{"compound": "AlTaO4 (aluminum tantalate)", "space_group": "I41md, tetragonal", "method": "ML-DD-r2SCANH with spin-orbit coupling", "minimum direct energy gap less the fundamental gap with the dielectric-dependent hybrid DD-r²SCANH [eV]": 0.008}
{"compound": "La4AgRh12", "space_group": "Im-3m", "method": "ML-r2SCAN", "optical absorption per unit volume of a small spherical particle in water between 400 and 700 nm [μm²/μm³]": 14.6}
{"compound": "Rb3Sr2HgF9", "space_group": "P-3m1, trigonal", "method": "ML-r2SCAN + SOC", "CB spin-splitting coefficient α [eV Å]": 0.0000}
{"compound": "TiFe2Ga5", "space_group": "I4/mmm, tetragonal", "method": "ML-r2SCAN", "current spin polarization [%]": 23}